ML-r2SCAN gives Cs2TlZn2F7 (space group No. 139) a CBM effective mass of 0.69 m_e.
ML-r²SCAN+U+rVV10 predicts that TaCrFeF10 (space group No. 65) has a CBM effective mass of 6.7 m_e.
ML-r2SCAN gives Dy3AlMo2O12 (space group No. 15) a CBM effective mass of 5.6 m_e.
ML-r²SCAN+U+rVV10 predicts that TlGa3O4F4 (space group No. 71) has a CBM effective mass of 0.33 m_e.
ML-r2SCAN predicts that CsYHf2O6 (space group P2/m) has a CBM effective mass of 0.83 m_e.
ML-r2SCAN gives Sr6Lu2Al4O15 (space group No. 5) a CBM effective mass of 0.44 m_e.
ML-r2SCAN gives ZrTiCo2Sb2 (space group Pm) a CBM effective mass of 1.81 m_e.
ML-r²SCAN+U predicts that Cs3CoO3 (space group No. 176) has a CBM effective mass of 10.3 m_e.
ML-r²SCAN+rVV10 predicts that C18H18N2S2 (space group Cc) has a CBM effective mass of 4.5 m_e.
ML-r2SCAN gives Na3MnO4 (space group No. 44) a CBM effective mass of 6.9 m_e.
ML-r²SCAN+rVV10 predicts that RbBa4Np2InI16 (space group No. 164) has a CBM effective mass of 7.3 m_e.
ML-r²SCAN+rVV10 predicts that Rb3Ge2Cl7 (space group No. 139) has a CBM effective mass of 0.30 m_e.
ML-r²SCAN+rVV10 gives Si8H9BrNOF3 (space group No. 4) a CBM effective mass of 2.00 m_e.
ML-r²SCAN+rVV10 gives N28H22F4O4 (space group No. 2) a CBM effective mass of 18.2 m_e.
ML-r2SCAN predicts that BaLa3Y2ScHfO12 (space group No. 2) has a CBM effective mass of 2.04 m_e.
ML-r²SCAN+rVV10 predicts that CLLC (space group No. 225) has a CBM effective mass of 12.2 m_e.